# Machine-learning estimates for known or invented materials

## LaScTiNbO₁₀ (P2₁/c)
ML-r2SCAN+rVV10 results
hole eff. mass: 6.3 m_e

## InCrBr₃ (P2₁/c)
ML-r2SCAN+U+rVV10 results
hole eff. mass: 5.4 m_e

## RbAg₂I₃ (Cmcm)
ML-r2SCAN+rVV10 results
hole eff. mass: 1.33 m_e

## barium orthotellurate (Ba₃TeO₆) (Fm3̄m)
ML-r²SCAN results
hole eff. mass: 2.90 m_e

## Ca3Cd3Po4Se2 (I41/amd)
ML-r²SCAN results
hole eff. mass: 0.44 m_e

## C₁₂H₁₂IO (C2/m)
ML-r2SCAN+rVV10 results
hole eff. mass: 5.2 m_e

## BaAu₂SiS₄ (P422)
ML-r²SCAN results
hole eff. mass: 0.56 m_e

## ZnV₄(PO₄)₆ (P1̄)
ML-r2SCAN+U results
hole eff. mass: 15.5 m_e

## TlInGeCl6 (I4/mmm)
ML-r2SCAN+rVV10 results
hole eff. mass: 0.74 m_e

## Ba₃W₂O₉ (R3̄c)
ML-r²SCAN results
hole eff. mass: 3.9 m_e

## Tl₂CdCl₂F₂ (I4/mmm)
ML-r²SCAN results
hole eff. mass: 1.32 m_e

## LiCoSi2O6 (C2/c)
ML-r2SCAN+U results
hole eff. mass: 6.6 m_e